Machine-learning estimates, not calculations

| formula | space group | case | theory | remark | (1+/2+) thermodynamic transition level below the conduction band edge [eV] |
|---|---|---|---|---|---|
| HfSiO4 | I4_1/amd | N-Cu pair (N_i–Cu_i) | estimated HSE | shallow levels aren't counted | 5.19 |
| cubic In2O3 | - | Mn-Cu pair (Mn_i–Cu_In) | ML-predicted HSE | shallow levels aren't counted | 1.54 |